Surrogate-model predictions

{"compound": "4H-SiC", "system": "B on C's site next to Pt on Si's site", "method": "ML-HSE06", "neutral-state association energy [eV]": 1.67}
{"compound": "monoclinic HfO2", "system": "-1 state of B interstitial", "method": "ML-HSE06", "migration barrier [eV]": 1.85}
{"compound": "wurtzite GaN", "system": "one Y atom in place of a host Ga atom directly beside one Li atom in place of a host Ga atom", "method": "ML-HSE06", "remark": "shallow levels aren't counted", "+1/0 charge-state transition energy above the VBM [eV]": 0.11}
{"compound": "In0.5Ga0.5As, with In and Ga in alternate (001) planes (the real alloy is mostly random)", "system": "+2 state of W_int", "method": "ML-predicted r2SCAN", "kinetic barrier to long-range diffusion [eV]": 0.95}